amorphous Sn22Se42S36 was studied in ML-r2SCAN+rVV10 (remark: a learned potential made the glass), where its mean coordination equals 3.

Co0.41Ta0.38P0.21 amorphous alloy was studied in ML-r²SCAN (remark: a learned potential made the glass), where its mean coordination equals 12.